Surrogate-model predictions

estimated r2SCAN+rVV10 gives hexagonal YCu₅ (10-10) on α-BiTaO₄ (100) (remark: this method failed a lab check: work of separation) a W_sep of 2.69 J/m².
estimated r2SCAN+rVV10 predicts that cubic LaPb₃ (100) on tetragonal TiAlN₂ (001) [rock salt (100)] has a W_sep of 1.35 J/m².
estimated r2SCAN+rVV10 predicts that Fm-3m HoTe(100) on Fm-3m YSe(100) has a W_sep of 0.63 J/m².
estimated r2SCAN+rVV10 predicts that orthorhombic ruthenium diboride (001) on orthorhombic V₃B₄ (001) has a W_sep of 5.18 J/m².
estimated r2SCAN+rVV10 predicts that cubic YZn (110) on A15 Nb₃Te (110) has a W_sep of 3.26 J/m².
estimated r2SCAN+rVV10 gives L10 NbIr (110) on cubic sodium chloride (100) (remark: this method failed a lab check: work of separation) a W_sep of 0.99 J/m².
estimated r2SCAN+rVV10 predicts that WC-type zirconium monotelluride (11-20) on fcc rhodium (100) has a W_sep of 3.46 J/m².
estimated r2SCAN+rVV10 predicts that tetragonal trinickel phosphide (100) on bcc vanadium (110) has a W_sep of 5.09 J/m².
estimated r2SCAN+rVV10 predicts that CsCl-type PrHg (110) on cubic SiC₂N₄ (110) (remark: this method failed a lab check: work of separation) has a W_sep of 1.07 J/m².
estimated r2SCAN+rVV10 gives Pbcn FeAl3Si2(001) on Fm-3m LaS(100) a W_sep of 1.74 J/m².
estimated r2SCAN+rVV10 predicts that C15 NdMg₂ (100) on cubic Ba₃SnO (100) has a W_sep of 1.32 J/m².
estimated r2SCAN+rVV10 gives Pbam Y4C5(100) on Fm-3m Pd(111) a W_sep of 2.76 J/m².
estimated r2SCAN+rVV10 gives tetragonal InGaP₂ (112) [zincblende (110)] on tetragonal copper indium diselenide (110) a W_sep of 1.39 J/m².
estimated r2SCAN+rVV10 predicts that body-centered tetragonal indium (101) on orthorhombic bismuth indate (010) (remark: this method failed a lab check: work of separation) has a W_sep of 0.91 J/m².
estimated r2SCAN+rVV10 predicts that tetragonal dihafnium silicide (211) on cubic carbon (110) (remark: this method failed a lab check: work of separation) has a W_sep of 4.84 J/m².
estimated r2SCAN+rVV10 predicts that cubic MgAu (110) on tetragonal zirconia (001) (remark: this method failed a lab check: work of separation) has a W_sep of 1.09 J/m².
estimated r2SCAN+rVV10 gives hexagonal vanadium diboride (10-11) on hexagonal holmium (0001) a W_sep of 3.59 J/m².
estimated r2SCAN+rVV10 predicts that fcc rhodium (111) on trigonal zirconium disulfide (0001) (remark: this method failed a lab check: work of separation) has a W_sep of 1.57 J/m².
estimated r2SCAN+rVV10 predicts that β-W (110) on orthorhombic V₆Si₅ (010) has a W_sep of 5.8 J/m².
estimated r2SCAN+rVV10 predicts that C15 MgCu₂ (110) on cubic HfRu (100) has a W_sep of 3.7 J/m².
estimated r2SCAN+rVV10 predicts that Pmmn Cu3Sn(100) on R-3m Cs2O(0001) (remark: this method failed a lab check: work of separation) has a W_sep of 0.5 J/m².
estimated r2SCAN+rVV10 gives cubic rubidium bromide (100) on cubic carbon (110) a W_sep of 0.36 J/m².
estimated r2SCAN+rVV10 gives I4/mcm Ta2Si(101) on P63/mmc WB2(0001) a W_sep of 4.97 J/m².
estimated r2SCAN+rVV10 gives L12 NbRh₃ (111) on perovskite gadolinium orthogallate (110) (remark: this method failed a lab check: work of separation) a W_sep of 2.33 J/m².